Learned estimates of DFT results for possibly hypothetical materials.

Calculations on Cr on Ge's site in GeO2 (P42/mnm) (in the growth that favours it most) with ML-r2SCAN with HSE06 band edges (remark: further charges may be stable) yield an E_form (E_F at midgap) of 0.25 eV.
With ML-r2SCAN+rVV10 with HSE06 band edges, we obtain for a substitutional Zr impurity at the Ho site in CsHoCdTe₃ (Cmcm, No. 63) (Δμ at the growth limit of lowest defect ΔH_f) (remark: further charges may be stable) an E_form (E_F at midgap) of 0.46 eV.